| Formula | Space group | Functional | Plasma frequency [eV] |
|---|---|---|---|
| trigonal As4Ca3Mg2Ni2 | P-3m1 | ML-r2SCAN | 2.9 |